Q: What does ML-r2SCAN give for cubic Sr<sub>6</sub>SnO<sub>8</sub> (Fm-3m, cubic)?
A: The mean linear thermal expansion at 300 K is 10.6 ppm/K.

Task: estimate the ML-r2SCAN, quasi-harmonic to first order result for hexagonal Y<sub>3</sub>Mg<sub>3</sub>RhPdCu (P-6, hexagonal).
Answer: mean linear thermal expansion at 300 K by r2SCAN 13.4 10⁻⁶/K

Q: What does ML-r2SCAN give for monoclinic Ba<sub>2</sub>Ca<sub>2</sub>C<sub>3</sub>O<sub>3</sub> (P2<sub>1</sub>/c, monoclinic)?
A: The mean linear thermal expansion at 300 K is 13.1 ppm/K.

Q: What does ML-r2SCAN give for orthorhombic NbIrGe (Pnma, orthorhombic)?
A: The mean linear thermal expansion at 300 K is 7.3 ppm/K.

Task: estimate the ML-r2SCAN result for orthorhombic Li<sub>7</sub>SiCO<sub>7</sub> (Aea2, orthorhombic).
Answer: mean linear thermal expansion at 300 K 16.8 ppm/K

Q: What does ML-r2SCAN give for hexagonal Au<sub>2</sub>Ge (P-62m, hexagonal)?
A: The mean linear thermal expansion at 300 K is 20.9 ppm/K.

Q: What does ML-r2SCAN give for trigonal Be<sub>7</sub>BO<sub>7</sub>N (P3m1, trigonal)?
A: The mean linear thermal expansion at 300 K is 4.4 ppm/K.

Q: What does ML-r2SCAN, quasi-harmonic to first order give for tetragonal AlSiSbO<sub>6</sub> (I4<sub>1</sub>/a, tetragonal)?
A: The mean linear thermal expansion at 300 K by r2SCAN is 4.2 10⁻⁶/K.

Q: What does ML-r2SCAN, quasi-harmonic to first order give for monoclinic MnGa<sub>2</sub>Cu<sub>6</sub>Rh<sub>3</sub> (Pm, monoclinic)?
A: The mean linear thermal expansion at 300 K by r2SCAN is 12.9 10⁻⁶/K.

Task: estimate the ML-r2SCAN+rVV10, quasi-harmonic to first order result for monoclinic TlC<sub>3</sub>ON<sub>3</sub> (C2/c, monoclinic).
Answer: mean linear thermal expansion at 300 K by r2SCAN 27.6 10⁻⁶/K

Task: estimate the ML-r2SCAN, quasi-harmonic to first order result for orthorhombic In<sub>2</sub>SbTe<sub>2</sub>Au<sub>2</sub> (Pmmm, orthorhombic).
Answer: mean linear thermal expansion at 300 K by r2SCAN 16.2 10⁻⁶/K

Q: What does ML-r2SCAN give for monoclinic TiInSi (C2/c, monoclinic)?
A: The mean linear thermal expansion at 300 K is 12.9 ppm/K.

Q: What does ML-r2SCAN give for cubic Zr<sub>9</sub>Ti<sub>3</sub>W<sub>4</sub>N<sub>16</sub> (Pm-3m, cubic)?
A: The mean linear thermal expansion at 300 K is 7.6 ppm/K.

Task: estimate the ML-r2SCAN, quasi-harmonic to first order result for Cu7BRh7C (Im-3m).
Answer: mean linear thermal expansion at 300 K by r2SCAN 10.4 10⁻⁶/K

Q: What does ML-r2SCAN, quasi-harmonic to first order give for tetragonal NiW<sub>2</sub>O<sub>6</sub> (P4<sub>2</sub>/mnm, tetragonal)?
A: The mean linear thermal expansion at 300 K by r2SCAN is 5.2 10⁻⁶/K.

Q: What does ML-r2SCAN+rVV10, quasi-harmonic to first order give for orthorhombic MoNi<sub>3</sub>As<sub>3</sub> (Pmm2, orthorhombic)?
A: The mean linear thermal expansion at 300 K by r2SCAN is 10.9 10⁻⁶/K.

Task: estimate the ML-r2SCAN, quasi-harmonic to first order result for orthorhombic PrYO<sub>3</sub> (Pnma, orthorhombic).
Answer: mean linear thermal expansion at 300 K by r2SCAN 7.9 10⁻⁶/K

Task: estimate the ML-r2SCAN, quasi-harmonic to first order result for tetragonal Pd<sub>3</sub>Pt<sub>13</sub> (P4/mmm, tetragonal).
Answer: mean linear thermal expansion at 300 K by r2SCAN 9.8 10⁻⁶/K

Q: What does ML-r2SCAN, quasi-harmonic to first order give for cubic BaSrPd<sub>4</sub> (F-43m, cubic)?
A: The mean linear thermal expansion at 300 K by r2SCAN is 15.0 10⁻⁶/K.

Q: What does ML-r2SCAN, quasi-harmonic to first order give for tetragonal Al<sub>4</sub>N<sub>5</sub> (I4/m, tetragonal)?
A: The mean linear thermal expansion at 300 K by r2SCAN is 6.6 10⁻⁶/K.

Task: estimate the ML-r2SCAN result for monoclinic AgHfGeO<sub>5</sub> (C2/c, monoclinic).
Answer: mean linear thermal expansion at 300 K 4.3 ppm/K

Q: What does ML-r2SCAN give for orthorhombic vanadium monoboride (Cmcm, orthorhombic)?
A: The mean linear thermal expansion at 300 K is 5.2 ppm/K.

Q: What does ML-r2SCAN, quasi-harmonic to first order give for orthorhombic neodymium aluminate (Pnma, orthorhombic)?
A: The mean linear thermal expansion at 300 K by r2SCAN is 7.4 10⁻⁶/K.

Task: estimate the ML-r2SCAN, quasi-harmonic to first order result for triclinic YTaS<sub>6</sub> (P1, triclinic).
Answer: mean linear thermal expansion at 300 K by r2SCAN 11.5 10⁻⁶/K

Q: What does ML-r2SCAN+rVV10, quasi-harmonic to first order give for Ti5Fe2Ru8Sn2B3 (C2/m)?
A: The mean linear thermal expansion at 300 K by r2SCAN is 7.0 10⁻⁶/K.

Task: estimate the ML-r2SCAN, quasi-harmonic to first order result for orthorhombic Be<sub>6</sub>SiO<sub>8</sub> (Pnma, orthorhombic).
Answer: mean linear thermal expansion at 300 K by r2SCAN 4.8 10⁻⁶/K

Task: estimate the ML-r2SCAN, quasi-harmonic to first order result for HfCd2SiO6 (P4222).
Answer: mean linear thermal expansion at 300 K by r2SCAN 6.2 10⁻⁶/K

Task: estimate the ML-r2SCAN+rVV10, quasi-harmonic to first order result for Ca3La3Ni4 (Pmm2).
Answer: mean linear thermal expansion at 300 K by r2SCAN 13.3 10⁻⁶/K

Q: What does ML-r2SCAN give for Mn3In2Ir3C2 (Pm-3m)?
A: The mean linear thermal expansion at 300 K is 10.2 ppm/K.

Task: estimate the ML-r2SCAN, quasi-harmonic to first order result for monoclinic Rh<sub>2</sub>Al<sub>9</sub> (P2<sub>1</sub>/c, monoclinic).
Answer: mean linear thermal expansion at 300 K by r2SCAN 10.2 10⁻⁶/K

Q: What does ML-r2SCAN, quasi-harmonic to first order give for monoclinic MnCo<sub>3</sub>B<sub>4</sub> (Pm, monoclinic)?
A: The mean linear thermal expansion at 300 K by r2SCAN is 9.4 10⁻⁶/K.

Q: What does ML-r2SCAN give for Ag3CuCd2O6 (C2/m)?
A: The mean linear thermal expansion at 300 K is 8.5 ppm/K.